Ti<sub>2</sub>Ta<sub>4</sub>Ga<sub>3</sub>N<sub>3</sub> in C2/c / ML-r2SCAN meta-GGA / plasma energy 3.61 eV
TiMo<sub>2</sub>Ge<sub>6</sub> in C222 / ML-r2SCAN meta-GGA / plasma energy 2.19 eV